an ML model of the study of adsorption in HSE06 (starting from r²SCAN's structures) gives the (102) face of RuCoB2 (Pmc21, #26) an adsorption energy of OH by HSE06 of -0.6 eV.

ML-r²SCAN+rVV10 gives HfZrO4 (110) (P-1) [baddeleyite (110)] deposited on LiTaO3 (11-20) (R3c) (remark: this method failed a lab check) a work of separation of 2.3 J/m².

ML-r²SCAN gives the (001) face of Cu3Sb (tricopper antimonide) (Pmmn, #59) a work function of 4.5 eV.

ML-r²SCAN predicts that the (010) surface of La2Se3 (Fddd) (from the bulk band edges) has an ionization energy of 5.4 eV.

ML-r²SCAN+rVV10 with HSE06 band edges predicts that Hf (10-10) (P63/mmc) on a KH (100) (Fm-3m) substrate (remark: this method failed a lab check) has an electron barrier of 0.6 eV.

ML-r²SCAN+rVV10 with HSE06 band edges predicts that the point defect Cl_Te in Bi2Te2S (R-3m, #166) (in the growth that favours it most) (remark: further charges may be stable) has a formation energy with Fermi level in mid gap of 0.1 eV.

ML-r²SCAN+rVV10 gives ordered SrAl2In2Se3.5S3.5 (Pmn21, #31) a formation energy of -1.2 eV/atom.

ML-r²SCAN predicts that ZnO (0001) with a La3In overlayer has an interface energy of -6.2 J/m².

ML-r²SCAN predicts that CoPt6Al (Fm-3m) has a bulk modulus of 248 GPa.

ML-r²SCAN+rVV10 with HSE06 band edges gives R-3c Ni3C(01-12) on C2/c SrSiO3(10-1) (remark: this method failed a lab check) an electron barrier of 2.0 eV.

ML-r²SCAN, from the Fermi surface gives Mg2Ni3Au (Cmmm, #65) a mean plasma frequency of 4.8 eV.

ML-HSE06 with spin–orbit coupling predicts that CdMgTe (75% Cd)/InSb on InP(001) (remark: this method failed a lab check) has an electron barrier from the first layer into the second of -0.4 eV.

ML-r²SCAN+rVV10 gives InNbO4 (110) (P2/c) deposited on P (010) (Cmce) (remark: this method failed a lab check) a work of separation of 0.4 J/m².

an ML model of a dielectric-dependent hybrid with spin–orbit coupling gives KTaO3/SrZrO3 on BaHf0.5Ti0.5O3(001) (remark: this method failed a lab check) a hole barrier from the first layer into the second of 0.5 eV.

ML-r²SCAN with HSE06's shift predicts that amorphous Ga–Zr–O–N (24.1 at.% Ga, 16.7 at.% Zr, 38.5 at.% O and 20.7 at.% N) (remark: a learned potential made the glass; this method failed a lab check) has a predicted Tauc gap of 3.4 eV.

ML-r²SCAN predicts that amorphous Zr40Si35Y14Au11 oxide (remark: a learned potential made the glass) has a static dielectric constant of 13.